Throughout this document, values are a machine-learned model's estimates of what the named functional would produce, not calculations or measurements. Some random noise has been added.

In the surrogate HSE06 hybrid DFT description of diamond cubic elemental silicon (Fd3̄m, #227) containing the Hf_i defect attached to the vacancy-centred BV cluster (remark: all defects neutral), the binding energy of the added interstitial is about 4.4 eV.
With the surrogate r2SCAN meta-GGA functional, the relaxed work of separation for TiC(110) (rock salt structure) coated with Cu(001), with a sheet density of 1.4e15 H atoms per cm² at the boundary (remark: not checked against measurements) works out to about 1.45 J/m².
For a vacancy whose nearest neighbours include one C and three Bi in Ge, the vacancy-dopant cluster binding energy (amount by which the neutral cluster lies below all its isolated neutral parts) at the surrogate HSE06 hybrid DFT level of theory is about 5.0 eV.
Method: surrogate r2SCAN meta-GGA; property: segregation energy (best interface site versus semiconductor bulk, negative values favour pile-up); structure: a single Mo interstitial at the plane of contact between Ca5Ge3 and Si(001) (remark: an idealized interface); value: -1.69 eV.
This section concerns the Nb–C complex (NbGa–CP) in gallium phosphide, whose binding energy Eb (neutral pair from neutral constituents, > 0 is attractive) in surrogate HSE06 hybrid DFT is about 2.7 eV.
Surrogate HSE06 hybrid DFT puts the complex binding energy (sum of the two neutral formation energies minus that of the neutral pair) for the As-on-W substitution and the W adatom in adjacent positions in the 1L-WS2 lattice at 3.1 eV.
Turning to an extra vanadium atom between lattice sites at the junction of TiCr2 and Si(111) (remark: an idealized interface), the surrogate r2SCAN meta-GGA minimum segregation energy (interface minus semiconductor interior, at the most favourable site) amounts to -2.5 eV.
The surrogate r2SCAN meta-GGA prediction for the energy of segregation (dopant at the optimal interface site minus dopant in the semiconductor) of an interstitial Sc atom at the interface between Ta2Co (relaxed from COD 1524529) and Si(001) (remark: an idealized interface) is about -2.5 eV.
Surrogate HSE06 hybrid DFT predicts the E$_b$ (positive = bound) for neutral defects for a titanium substitutional neighboring hydrogen at an interstitial site (Ti$_{Ge}$–H$_{i}$) in diamond-cubic germanium to be 1.5 eV.
Result for Ce(111) deposited over 2/3 ML of Ti on ZrC(001) (rock salt structure) (remark: this method has passed no lab check, and failed one on pairs that react), surrogate r²SCAN+rVV10 level, relaxed work of adhesion: about 2.7 J/m².
The surrogate r2SCAN meta-GGA result for the dopant segregation energy (positive if the dopant prefers the semiconductor interior to every interface site) of the Zr interstitial where Bi meets Si(111) (remark: an idealized interface) is -1.43 eV.
Property: binding energy (positive if they attract) (between neutral defects); system: H on Si's site next to interstitial Mo in diamond cubic Si (Fd-3m); surrogate HSE06 hybrid DFT value: 3.0 eV.
The surrogate r²SCAN+rVV10 data give the separation energy per unit area (after relaxation, impurity kept on the side that minimizes the energy) for a layer of Ni(111) on a substrate of AlN(10-10) (wurtzite structure) with Al at 7.3 atoms per nm² sandwiched between them (remark: this method failed its lab check) as 2.5 J/m².
Evaluating the stepwise interstitial binding energy for interstitial Pd trapped by a cluster of four Al substituted next to a vacancy in diamond-cubic germanium (remark: all defects neutral) with surrogate HSE06 hybrid DFT gives 3.2 eV.
For the S<sub>Si</sub>-Ru<sub>Si</sub> associate in zinc-blende SiGe (an ordered alloy), we find the surrogate HSE06 hybrid DFT binding energy (positive if they attract) (between neutral defects) to be about 1.76 eV.
